# Values estimated by a neural network for materials that may not exist (not simulated directly)

ML-DFT-r2SCAN run on Sr2CuGa3 (Fmmm) finished: ε_2^inter(1.5 eV) = 19.0
ML-DFT-r2SCAN run on Cu3Al4 (Ia-3d) finished: ε_2^inter(1.5 eV) = 40.5
ML-DFT-r2SCAN run on EuPt2Si2 (I4/mmm) finished: ε_2^inter(1.5 eV) = 18.6
ML-DFT-r2SCAN run on Ir2W2Sc (C2/m) finished: ε_2^inter(1.5 eV) = 30.8
ML-DFT-r2SCAN run on La3Ir2Zn3 (Cmcm) finished: ε_2^inter(1.5 eV) = 22.7
ML-DFT-r2SCAN run on Ru3Ir4Mg (Cmmm) finished: ε_2^inter(1.5 eV) = 56.8
ML-DFT-r2SCAN run on LiCu2Zn2 (Cm) finished: ε_2^inter(1.5 eV) = 8.9
ML-r2SCAN+rVV10 run on Np8GeSe7 (Fm-3m) finished: ε_2^inter(1.5 eV) = 10.8
ML-DFT-r2SCAN run on Y2SrIr4Si3 (P-4m2) finished: ε_2^inter(1.5 eV) = 18.6
ML-DFT-r2SCAN run on TaMo4 (I4/m) finished: ε_2^inter(1.5 eV) = 33.1
ML-DFT-r2SCAN run on Ti2Nb2Al3 (P6/mmm) finished: ε_2^inter(1.5 eV) = 32.7
ML-DFT-r2SCAN run on Ba4YAu2 (C2/m) finished: ε_2^inter(1.5 eV) = 17.0
ML-DFT-r2SCAN run on Hf2YN (P63/mmc) finished: ε_2^inter(1.5 eV) = 18.2
ML-DFT-r2SCAN run on Y3Ag4Ga2 (C2) finished: ε_2^inter(1.5 eV) = 20.6
ML-DFT-r2SCAN run on Y2Rh3Zn (Pmm2) finished: ε_2^inter(1.5 eV) = 28.2
ML-DFT-r2SCAN run on CeAg2In5 (Immm) finished: ε_2^inter(1.5 eV) = 40.9
ML-DFT-r2SCAN run on Nd3Nb6Si3B3Rh (P6222) finished: ε_2^inter(1.5 eV) = 25.9
ML-DFT-r2SCAN run on La2Y5PdPt20 (Cm) finished: ε_2^inter(1.5 eV) = 30.9
ML-DFT-r2SCAN run on NbAgZn (Pm) finished: ε_2^inter(1.5 eV) = 28.5
ML-DFT-r2SCAN run on Y2GaSn4 (Pm-3m) finished: ε_2^inter(1.5 eV) = 28.0
ML-DFT-r2SCAN run on Ti16Ag3Sn2Sb2N3O6 (Fm-3m) finished: ε_2^inter(1.5 eV) = 23.9
ML-DFT-r2SCAN run on Ni3As4Pt2Rh (P6322) finished: ε_2^inter(1.5 eV) = 25.4
ML-DFT-r2SCAN run on Ca4YBi3O12 (Im-3m) finished: ε_2^inter(1.5 eV) = 0.286
ML-DFT-r2SCAN run on ErIrGe (Pnma) finished: ε_2^inter(1.5 eV) = 17.8